Surrogate-model predictions

SiO2 (space group P3221), Pd migration by the interstitial mechanism, α-quartz, charge +2 by ML-r2SCAN → migration barrier 0.54 eV
bixbyite O3Y2, As_i migration, 1+ charge state by ML-predicted r2SCAN → migration barrier 1.15 eV
Ge, Re_i migration, 1+ charge state by ML-r2SCAN → migration barrier 1.06 eV
GaN (space group P63mc), I migration by the interstitial mechanism, wurtzite, charge +3 by ML-predicted r2SCAN → migration barrier 1.39 eV
GeO2 (space group P3121), Mn migration by the interstitial mechanism, α-quartz, charge +3 by ML-predicted r2SCAN → migration barrier 0.36 eV
AlAs, Zr_i migration, 2+ charge state by ML-estimated HSE06 → migration barrier 1.93 eV
tetragonal O3SrTi, Ni_i migration, 2+ charge state by ML-predicted r2SCAN → migration barrier 2.06 eV
θ-Al2O3, Cu_i migration, 2+ charge state by estimated r2SCAN → migration barrier 0.26 eV
ordered crystalline GaInO4Zn, As_i migration, 1- charge state by surrogate HSE06 → migration barrier 0.78 eV
fluorite-type CaF2, vacancy-assisted diffusion of substitutional germanium on calcium sites, 2- charge state by ML-estimated HSE06 → migration barrier 1.67 eV
SeZn, Fe_i migration, neutral charge state by ML-estimated HSE06 → migration barrier 0.61 eV
bcc Ta, vacancy-assisted diffusion of substitutional sodium on tantalum sites by estimated r2SCAN → migration barrier 0.95 eV
C54 Si2Ti, vacancy-assisted diffusion of substitutional magnesium on silicon sites by estimated r2SCAN → migration barrier 1.17 eV
hexagonal La2O3, Nb_i migration, 2+ charge state by surrogate r2SCAN → migration barrier 1.78 eV
tetragonal OSn, H_i migration, 1- charge state by ML-HSE06 → migration barrier 0.54 eV
ZnTe (space group F-43m), W migration by the interstitial mechanism, zinc-blende, charge 0 by surrogate r2SCAN → migration barrier 0.83 eV
zircon-type HfO4Si, vacancy-assisted diffusion of substitutional selenium on oxygen sites, neutral charge state by ML-HSE06 → migration barrier 4.21 eV
BeO (space group P63mc), N migration by the interstitial mechanism, wurtzite, charge +1 by ML-predicted r2SCAN → migration barrier 2.26 eV
ZrO2 (space group P21/c), Co migration by the interstitial mechanism, monoclinic, charge +1 by ML-predicted r2SCAN → migration barrier 2.81 eV
GaP (space group F-43m), S migration by the interstitial mechanism, zinc-blende, charge 0 by ML-predicted r2SCAN → migration barrier 0.99 eV
SiC (space group F-43m), Co migration by the interstitial mechanism, 3C, charge 0 by surrogate r2SCAN → migration barrier 1.66 eV
Ga2O3 (space group C2/m), Cd migration by the interstitial mechanism, β-phase, charge +2 by ML-r2SCAN → migration barrier 0.6 eV
GaSb, F_i migration, 1+ charge state by ML-predicted r2SCAN → migration barrier 0.92 eV
monoclinic HfO2, Al_i migration, 1+ charge state by surrogate HSE06 → migration barrier 2.53 eV